Machine-learning estimates, not calculations

diamond cubic Si (Fd-3m), substitutional vanadium impurity next to a substitutional Ag impurity by ML-estimated DFT-HSE06 (remark: shallow levels aren't counted) => (0/-1) level's depth below the conduction band minimum 0.43 eV
monoclinic HfO2 (P21/c), Ba on Hf's site next to K on Hf's site by estimated DFT-HSE06 (remark: shallow levels aren't counted) => (0/-1) level relative to the valence band maximum 0.97 eV
4H-SiC (P6_3mc), Ni_Si–As_Si center by estimated DFT-HSE06 => association energy for Fermi energy at the valence band edge (energy cost of separating the pair) -0.12 eV
θ-Al2O3 (C2/m), migration of the Ta_Al–V_Al pair, q = -2 by estimated DFT-r2SCAN => migration barrier 2.78 eV